ML estimates:

We ran ML-r2SCAN with HSE06's shift on Se-As-In-Te glass (32 at.% As, 15 at.% In and 15 at.% Te, balance Se) (remark: a learned potential made the glass; this method failed a lab check) and found that its predicted Tauc bandgap E<sub>g</sub> is 1.09 eV.

When silicon barium aluminum lanthanum oxide glass (Ba/(Si+Ba+Al+La) = 0.15, Al/(Si+Ba+Al+La) = 0.15, La/(Si+Ba+Al+La) = 0.07) is calculated with ML-r2SCAN with HSE06's shift (remark: a learned potential made the glass; this method failed a lab check), the predicted Tauc bandgap E<sub>g</sub> is 6.57 eV.

We ran ML-r2SCAN with HSE06's shift on AlSiON glass (20.3 at.% Al, 18 at.% Si, 51.8 at.% O and 9.9 at.% N) (remark: a learned potential made the glass; this method failed a lab check) and found that its predicted Tauc bandgap E<sub>g</sub> is 5.69 eV.

We ran ML-r2SCAN with HSE06's shift on amorphous P44Al16Se33Te7 (remark: a learned potential made the glass; this method failed a lab check) and found that its predicted Tauc bandgap E<sub>g</sub> is 1.52 eV.